Crystal; Space group; Functional; Width of hyperbolic range [eV]
orthorhombic Y2Pt4Al3; Cmce; ML-r2SCAN; 0.000